# Surrogate-model predictions for possibly hypothetical materials (not first-principles results)

- Mg₃Ga₂N₄ (space group C2/c, no. 15), interstitial Cu: an ML model of the study of a defect (r2SCAN, against HSE06's band edges, with one trapped carrier's self-interaction removed) (remark: further charges may be stable) energy of formation of the defect with the Fermi energy at the gap centre, in the growth limit that favours it 2.48 eV
- Fe₂SnS₄ (space group P4̄2m, no. 111), Li-on-Fe substitution, in the growth limit that most favours this defect: ML-r2SCAN+rVV10 with HSE06 band edges (remark: further charges may be stable) E_form (E_F at midgap) 0.55 eV
- Si3N4 (space group P31c), Fe on Si's site: an ML model of the study of a defect (r2SCAN, against HSE06's band edges) (remark: further charges may be stable) energy of formation of the defect with the Fermi energy at the gap centre, in the growth limit that favours it 1.67 eV
- zircon-type yttrium vanadate, Zr-on-Y substitution: an ML model of the study of a defect (r2SCAN+rVV10, against HSE06's band edges, with one trapped carrier's self-interaction removed) (remark: further charges may be stable) energy of formation of the defect with the Fermi energy at the gap centre, in the growth limit that favours it -0.85 eV
- Bi₂₄V₂O₄₁ (space group P222, no. 16), In-on-Bi substitution: an ML model of the study of a defect (r2SCAN, against HSE06's band edges) (remark: further charges may be stable) energy of formation of the defect with the Fermi energy at the gap centre, in the growth limit that favours it 0.66 eV
- InSb₂ (space group Pc, no. 7), Se-on-Sb substitution, in the growth limit that most favours this defect: ML-r2SCAN+rVV10 with HSE06 band edges (remark: further charges may be stable) E_form (E_F at midgap) 0.74 eV
- CuCdAlTe₃ (space group Cm, no. 8), Ca-on-Cu substitution, in the growth limit that most favours this defect: ML-r2SCAN+rVV10 with HSE06 band edges (remark: further charges may be stable) E_form (E_F at midgap) 1.91 eV
- GeMnO₄ (space group I4̄, no. 82), Rh-on-Ge substitution: an ML model of the study of a defect (r2SCAN, against HSE06's band edges) (remark: further charges may be stable) energy of formation of the defect with the Fermi energy at the gap centre, in the growth limit that favours it 2.11 eV
- BiAlS3 (space group Pm), interstitial Ni: an ML model of the study of a defect (r2SCAN+rVV10, against HSE06's band edges) (remark: further charges may be stable) energy of formation of the defect with the Fermi energy at the gap centre, in the growth limit that favours it 0.78 eV
- In₂MoO₄(TeO₃)₂ (space group P2₁/c, no. 14), N-on-O substitution, in the growth limit that most favours this defect: ML-r2SCAN+rVV10 with HSE06 band edges (remark: further charges may be stable) E_form (E_F at midgap) 3.19 eV
- YAl3N4 (space group Cm), interstitial H, in the growth that favours it most: ML-r2SCAN with HSE06 band edges (remark: further charges may be stable) E_form (E_F at midgap) 0.30 eV
- AgB2AsSe2 (space group I-4m2), Se vacancy, in the growth that favours it most: ML-r2SCAN+rVV10 with HSE06 band edges (remark: further charges may be stable) E_form (E_F at midgap) 1.54 eV
- CaZrO3 (space group Pnma), Cr on Zr's site: an ML model of the study of a defect (r2SCAN, against HSE06's band edges) (remark: further charges may be stable) energy of formation of the defect with the Fermi energy at the gap centre, in the growth limit that favours it 0.57 eV
- KTmS₂ (space group R3̄m, no. 166), Sr-on-K substitution, in the growth limit that most favours this defect: ML-r2SCAN+rVV10 with HSE06 band edges (remark: further charges may be stable) E_form (E_F at midgap) -1.04 eV
- KSi₈As₃ (space group C2/m, no. 12), interstitial H, in the growth limit that most favours this defect: ML-r2SCAN with HSE06 band edges (remark: further charges may be stable) E_form (E_F at midgap) 1.26 eV
- Ti₃SnO₈ (space group P2, no. 3), interstitial Au: an ML model of the study of a defect (r2SCAN, against HSE06's band edges, with one trapped carrier's self-interaction removed) (remark: further charges may be stable) energy of formation of the defect with the Fermi energy at the gap centre, in the growth limit that favours it 4.38 eV
- Sr₂Nd₂O₅ (space group Cmcm, no. 63), Sr antisite on the Nd site, in the growth limit that most favours this defect: ML-r2SCAN with HSE06 band edges (remark: further charges may be stable) E_form (E_F at midgap) -0.39 eV
- TiO2 (space group Pbca), interstitial Ga: an ML model of the study of a defect (r2SCAN, against HSE06's band edges) (remark: further charges may be stable) energy of formation of the defect with the Fermi energy at the gap centre, in the growth limit that favours it -2.40 eV
- KBaYSi₂O₇ (space group P2₁/c, no. 14), N-on-O substitution, in the growth limit that most favours this defect: ML-r2SCAN with HSE06 band edges (remark: further charges may be stable) E_form (E_F at midgap) 1.31 eV
- gallium monosulfide (space group P6₃/mmc, no. 194), interstitial C: an ML model of the study of a defect (r2SCAN+rVV10, against HSE06's band edges) (remark: further charges may be stable) energy of formation of the defect with the Fermi energy at the gap centre, in the growth limit that favours it 3.90 eV
- RaSrO₂ (space group R3̄m, no. 166), interstitial H: an ML model of the study of a defect (r2SCAN, against HSE06's band edges) (remark: further charges may be stable) energy of formation of the defect with the Fermi energy at the gap centre, in the growth limit that favours it 0.41 eV
- Sr₂ZnMoO₆ (space group I4/m, no. 87), Ta-on-Zn substitution, in the growth limit that most favours this defect: ML-r2SCAN with HSE06 band edges (remark: further charges may be stable) E_form (E_F at midgap) -2.64 eV
- Zn₄Se₃S (space group P4̄3m, no. 215), F-on-S substitution, in the growth limit that most favours this defect: ML-r2SCAN with HSE06 band edges (remark: further charges may be stable) E_form (E_F at midgap) 0.95 eV
- K2CaYbSb2 (space group P-4m2), Dy on Sb's site, in the growth that favours it most: ML-r2SCAN+rVV10 with HSE06 band edges (remark: further charges may be stable) E_form (E_F at midgap) 2.87 eV